Surrogate-model predictions

Within ML-estimated r²SCAN+rVV10, I-42m Ag2BaGeS4(100) on P63/mmc YSF(0001) is found to have a work of interfacial separation of 0.58 J/m².

Pm-3m Cu₃Au(110) on a P-3m1 Tm₂O₂S(0001) substrate was studied in ML-estimated r²SCAN+rVV10 (remark: this method failed a lab check: work of separation), where its work of interfacial separation equals 1.34 J/m².

Within ML-estimated r²SCAN+rVV10, P4/mmm TiAl(001) on a Pnma BiF₃(010) substrate (remark: this method failed a lab check: work of separation) is found to have a work of interfacial separation of 3.35 J/m².

the interface between In(101) and berlinite-structured GaPO₄(01−12) was studied in ML-estimated r²SCAN+rVV10 (remark: this method failed a lab check: a work of adhesion's change between two substrates), where its work of separation (WoS) equals 0.31 J/m².

I-42d CaGeN₂(001) on a Fm-3m LiF(100) substrate was studied in ML-estimated r²SCAN+rVV10, where its work of interfacial separation equals 0.63 J/m².

I4/mcm V5Si3(100) on Fm-3m NdTe(100) was studied in ML-estimated r²SCAN+rVV10, where its work of interfacial separation equals 2.37 J/m².

Pm-3m HfRu(111) on a P6₃/mmc Tm(0001) substrate was studied in ML-estimated r²SCAN+rVV10, where its work of interfacial separation equals 3.93 J/m².

Pnma CoB(001) on a P-6m2 TaN(10-11) substrate was studied in ML-estimated r²SCAN+rVV10, where its work of interfacial separation equals 4.62 J/m².

Within ML-estimated r²SCAN+rVV10, I4/mcm Ta₂Si(101) on a P6₃/mmc MoS₂(0001) substrate (remark: this method failed a lab check: work of separation) is found to have a work of interfacial separation of 1.06 J/m².

Within ML-estimated r²SCAN+rVV10, I4mm BaSrTi₂O₆(110) [perovskite (100)] on a Pmc2₁ InGaN₂(100) [wurtzite (11-20)] substrate is found to have a work of interfacial separation of 2.68 J/m².

Within ML-estimated r²SCAN+rVV10, Im-3m K(110) on a Fm-3m NaI(110) substrate (remark: this method failed a lab check: work of separation) is found to have a work of interfacial separation of 0.3 J/m².

Fd-3m ZnAl₂O₄(110) on a F-43m VFeSb(110) substrate was studied in ML-estimated r²SCAN+rVV10, where its work of interfacial separation equals 2.07 J/m².